Estimated by a model fitted to DFT

A zinc atom occupying a hafnium lattice site next to a zinc atom occupying a hafnium lattice site in tetragonal hafnium(IV) silicate [I4$_{1}$/amd] was studied in ML-estimated HSE (remark: shallow levels aren't counted), where its E$_{c}$ − ε(+/0) equals 7.06 eV.
A substitutional scandium impurity next to the nitrogen interstitial in cubic carbon [Fd$\bar{3}$m] was studied in ML-estimated HSE (remark: shallow levels aren't counted), where its ε(2+/+) − E$_{v}$ equals 0.27 eV.
A selenium atom occupying an oxygen lattice site next to the lithium interstitial in bixbyite diindium trioxide was studied in ML-HSE, where its pairing energy for Fermi energy at mid-gap (energy cost of separating the pair) equals 0.08 eV.
Within ML-HSE, an iron atom occupying a gallium lattice site next to the sodium interstitial in wurtzite gallium mononitride [P6$_{3}$mc] is found to have a pairing energy for Fermi energy at mid-gap (energy cost of separating the pair) of 0.07 eV.
Mg on Zr's site next to a vacancy of Zr in HfZrO4 [Pc] (an ordered alloy) was studied in surrogate HSE (remark: shallow levels aren't counted), where its ε(4-/6-) − E$_{v}$ equals 2.42 eV.
Within ML-HSE, a selenium atom occupying an arsenic lattice site next to the carbon interstitial in cubic boron monoarsenide is found to have a pairing energy for neutral defects (energy cost of separating the pair) of 0.59 eV.
A barium atom occupying a strontium lattice site next to an iron atom occupying a titanium lattice site in tetragonal strontium titanium trioxide [I4/mcm] was studied in ML-predicted HSE (remark: shallow levels aren't counted), where its ε(2+/+) − E$_{v}$ equals 0.38 eV.
A carbon atom occupying an oxygen lattice site next to a gallium vacancy in monoclinic gallium sesquioxide was studied in estimated HSE, where its pairing energy for (C$_{O}$–V$_{Ga}$)′′′ formed from C$_{O}^{×}$ + V$_{Ga}$′′′ (energy cost of separating the pair) equals 0.29 eV.
Within ML-r²SCAN, carbon-vacancy-assisted migration of carbon-site sulfur in 4H-carborundum (neutral charge state) is found to have a migration barrier of 4.06 eV.
Within estimated HSE, As migration by the vacancy mechanism in ZrO2 [P21/c] (monoclinic, on O's site, paired with a vacancy of O, charge +1) is found to have a migration barrier of 2.63 eV.
A gallium atom occupying an oxygen lattice site next to a hafnium atom occupying a germanium lattice site in α-quartz germanium(IV) oxide [P3$_{1}$21] was studied in estimated HSE, where its pairing energy for neutral defects (energy cost of separating the pair) equals 0.42 eV.
Within estimated r²SCAN, manganese interstitial migration in θ-aluminum(III) oxide (1+ charge state) is found to have a migration barrier of 0.38 eV.